At the ML-r2SCAN level, YCu3Sb2S6 (Pnma, no. 62) shows a shear modulus of 28.7 GPa.

At the ML-r2SCAN level, Ca2In/β-Ga2O3(010) shows an interfacial energy γ of -2.04 J m-2.

According to ML-r²SCAN with HSE06's shift, amorphous Ni83In17 oxynitride with 50% N (remark: a learned potential made the glass; this method failed a lab check) has a predicted Tauc-plot optical bandgap of 2.49 eV.

At the ML-r²SCAN+rVV10 level, amorphous In12Ge88 (remark: a learned potential made the glass) shows a Young's modulus E of 73 GPa.

According to ML-r2SCAN, LaAlWO6 (Cc, no. 9) has an εs of 22.2.

At the ML-r2SCAN level, crystalline TaYN2 on amorphous ZrO2 (remark: a learned potential made the glass) shows an ideal work of separation with unrelaxed surfaces of 2.51 J m-2.

At the ML-r2SCAN level, FePtAl2 (112) (P4/mmm, no. 123) shows a surface energy per unit area of 1.75 J m-2.

At the ML-r2SCAN level, amorphous Ga11Ge33Se56 (remark: a learned potential made the glass) shows a static dielectric constant ε0 of 16.2.

At the ML model of an optimally tuned hybrid with spin-orbit coupling level, SrSb2O6 (P-31m, no. 162) shows a predicted energy band gap of 6.08 eV.

According to an ML model of the study of adsorption in HSE06+D4 (starting from r²SCAN's structures), the (11-1) surface of Ta2Nb3C4 (C2/m) has an adsorption energy E_ads of CO calculated using HSE06 with the D4 dispersion correction of -2.67 eV.

At the ML-r2SCAN level, Mo2N on BeTe(001) shows an interfacial energy γ of 1.13 J m-2.

According to ML-r²SCAN with HSE06 band edges, an As self-interstitial in Zr4Al6Zn4AsN13 (P1, no. 1) (remark: further charges may be stable) has a (+/0) level relative to the valence band maximum of 1.53 eV.

At the ML-r²SCAN+rVV10 level, amorphous 33.3Sc2O3·66.7ZrO2 (remark: a learned potential made the glass) shows an energy of formation of -3.73 eV atom⁻¹.

According to ML-r²SCAN+rVV10, ScGe(010) [Cmcm] deposited on BAs(110) [F-43m] (remark: this method failed a lab check) has a work of separation (WoS) of 1.59 J m-2.

At the ML-r²SCAN with HSE06 band edges level, Mg2Au/diamond(001) (remark: this method failed a lab check) shows an n-type Schottky barrier height of 4.55 eV.

According to ML-HSE06, a Cr dopant on a Li site in Li2CN2 (I4/mmm, no. 139) (remark: further charges may be stable) has an acceptor ionization energy (0/-) of 4.33 eV.

According to ML-HSE06, La2Au2Bi (P4/mbm, no. 127) has a predicted energy band gap of 0.00 eV.

At the ML-r2SCAN level, MgRhTeO6 (P-31c, no. 163) shows a shear modulus of 69 GPa.

According to ML-HSE06+SOC, the Al0.75In0.25P–AlP0.375As0.625 heterointerface (substrate: GaP(001)) (remark: this method failed a lab check) has a conduction band step from the first layer to the second layer of -0.04 eV.

At the ML-r²SCAN+rVV10 with HSE06 band edges level, N on Te's site in Bi2Te2S (R-3m) (remark: further charges may be stable) shows an acceptor ionization energy (0/-) of 0.00 eV.

At the ML-r2SCAN level, Y6Al3Fe4Ni2Ir6 (P-4m2) shows a shear modulus of 51 GPa.

At the ML-r²SCAN+rVV10 level, SiAs4S4 (I-4, no. 82) (at 300 K) shows a κL (isotopically pure) of 2.83 W m-1 K-1.

At the ML-HSE06 level, C15H10N2OS (P-1, no. 2) shows a predicted energy band gap of 2.99 eV.

At the ML-r²SCAN with HSE06 band edges level, Ti3Ga/diamond(110) (remark: this method failed a lab check) shows an n-type Schottky barrier height of 4.29 eV.

At the ML-r²SCAN with HSE06's shift level, amorphous 39.7Al2O3·47.3ZrO2·13La2O3 (remark: a learned potential made the glass; this method failed a lab check) shows a predicted Tauc-plot optical bandgap of 5.56 eV.

According to an ML model of a learned potential, amorphous 31.9La2O3·61.1SiO2·6.9Ta2O5 has a density ρ of 4.96 g/cm^3.

At the ML-r²SCAN+rVV10 level, the (010) surface of Rb2PuCl5 (Pnma) (from the bulk band edges) shows a VBM depth below vacuum of 4.49 eV.

According to ML-r²SCAN+rVV10 with HSE06 band edges, Ir(001) on ZnF2(110) (rutile structure) has an n-type Schottky barrier height of 2.16 eV.

According to ML-r2SCAN, the crystalline V3ZrN4/a-Al2O3 interface, interfacial oxygen 4.5 nm⁻² (remark: a learned potential made the glass) has an ideal work of separation with unrelaxed surfaces of 3.35 J m-2.

At the ML-HSE06 level, Rb5Li5Ga2O8 (C2/m, no. 12) shows a predicted energy band gap of 4.78 eV.

At the ML-HSE06+SOC level, InAs0.0625P0.9375/GaAs0.5Sb0.5 on GaAs0.5P0.5(001) (remark: this method failed a lab check) shows a valence band step from the second layer to the first layer of -0.89 eV.

According to ML-r2SCAN, La7Ga7Ni7Pd2S16 (R3m, no. 160) has an intraband plasma energy at the r2SCAN level of 1.01 eV.